# Surrogate-model predictions for real and hypothetical materials (not calculations)

[ML-DFT-r2SCAN] Cu2ZnSc2 [Immm]: imaginary part of the interband dielectric function at 5 eV = 7.38
[ML-DFT-r2SCAN] CaIn3Si2 [P6/mmm]: imaginary part of the interband dielectric function at 5 eV = 4.96
[ML-DFT-r2SCAN] CaMg3W2 [C2/m, monoclinic]: imaginary part of the interband dielectric function at 5 eV = 5.03
[ML-DFT-r2SCAN] Mg12Ir6Si [R-3, rhombohedral]: imaginary part of the interband dielectric function at 5 eV = 5.63
[ML-DFT-r2SCAN] Mn2Co2Ge2C [Pbam, orthorhombic]: imaginary part of the interband dielectric function at 5 eV = 11.3
[ML-DFT-r2SCAN] La6Pr3Al26Mo4 [Imma]: imaginary part of the interband dielectric function at 5 eV = 9.0
[ML-DFT-r2SCAN] LaIrPd2Nb4 [R-3m, rhombohedral]: imaginary part of the interband dielectric function at 5 eV = 11.2
[ML-DFT-r2SCAN] V2MoRu [P4/mmm, tetragonal]: imaginary part of the interband dielectric function at 5 eV = 13.4
[ML-DFT-r2SCAN] Sc5Ir4Pt [P4/mmm, tetragonal]: imaginary part of the interband dielectric function at 5 eV = 17.0
[ML-DFT-r2SCAN] Mg2MnAl13 [P42/mcm, tetragonal]: imaginary part of the interband dielectric function at 5 eV = 3.37
[ML-DFT-r2SCAN] Sr2Ti2MnFe6Co [Pm, monoclinic]: imaginary part of the interband dielectric function at 5 eV = 5.62
[ML-DFT-r2SCAN] La4RhPtAg2 [P2/m, monoclinic]: imaginary part of the interband dielectric function at 5 eV = 6.69
[ML-DFT-r2SCAN] YMnAlPd7 [I4/mmm, tetragonal]: imaginary part of the interband dielectric function at 5 eV = 6.74
[ML-DFT-r2SCAN] SrIrAgSn [F-43m, cubic]: imaginary part of the interband dielectric function at 5 eV = 5.85
[ML-DFT-r2SCAN] Th5GeS4 [Immm, orthorhombic]: imaginary part of the interband dielectric function at 5 eV = 5.93
[ML-DFT-r2SCAN] Fe3Y2Sc [Cmmm, orthorhombic]: imaginary part of the interband dielectric function at 5 eV = 6.60